Learned estimates of DFT results for possibly hypothetical materials

## YN (100) on a K2HgO2 (001) substrate
ML-r2SCAN+rVV10 with HSE06 band edges results
valence-band offset (YN minus K2HgO2): 2.38 eV

## CoAg7 [No. 139]
ML-DFT-PBEsol results
electrical resistivity at 300 K: 4.59 μΩ-cm

## Y2Rh2IrGaRu2 [No. 47]
ML-r2SCAN+rVV10 results
B0: 184 GPa

## RbPrCdS3 [No. 186]
ML-DFT (r2SCAN) results
me*: 0.57 mₑ

## CoWSe4 [P63/mmc]
ML-r2SCAN+rVV10 results
shear elastic modulus: 27.5 GPa

## Sc6MoO12 [No. 148], neutral vacant O site, O-rich conditions
ML-DFT (r2SCAN) results
energy of formation: 4.58 eV

## Ga2Fe3Bi5O15 [P2]
ML-r2SCAN+U results
predicted band gap Eg: 2.41 eV

## Cs2NaAlSi2Ge2As6 [Ibam], at 300 K
ML-r2SCAN+rVV10 results
isotopically pure κph: 1.45 W/m-K

## InGaP2 (001) with a VIr overlayer
ML-DFT (r2SCAN) results
interfacial energy: 0.72 J m-2

## SiO2–P2O5–B2O3 glass (62.1 mol% SiO2, 22.1 mol% P2O5, 15.9 mol% B2O3)
ML-r2SCAN+rVV10 results
remark: a learned potential made the glass
density: 2.28 g cm⁻³

## La2Se3 [No. 12], Se self-interstitial, at the chemical potential limit most favorable to the defect
ML-r2SCAN with HSE06 band edges results
remark: further charges may be stable
energy of defect formation with the Fermi level at the gap centre: 1.07 eV

## WMoS4 [No. 51], (011) slab, from the bulk band edges
ML-hybrid DFT (HSE06) results
ionization potential: 5.45 eV

## β-Al0.25In0.25Ga1.5O3–β-(Al0.625Ga0.375)2O3 heterointerface on a (−201) β-AlGaO3 substrate
an ML model of a dielectric-dependent hybrid+SOC results
remark: this method failed a lab check
valence-band offset (β-Al0.25In0.25Ga1.5O3 minus β-Al1.25Ga0.75O3): 0.50 eV

## Li2Mg5S6 [P42/nmc]
ML-DFT (r2SCAN) results
shear elastic modulus: 20.9 GPa

## ZrNi3 (0001)/BaCu2O2 (100) contact
ML-r2SCAN+rVV10 with HSE06 band edges results
remark: this method failed a lab check
electron Schottky barrier: 0.66 eV

## amorphous SiO2/HfO2 with an oxide layer of 50% Gd and 50% Zr, at 3.6×10¹⁴ cations/cm²
ML-DFT (r2SCAN) results
remark: a learned potential made the glass; this method failed a lab check; the HfO2 is largely crystalline
threshold voltage shift: -0.257 V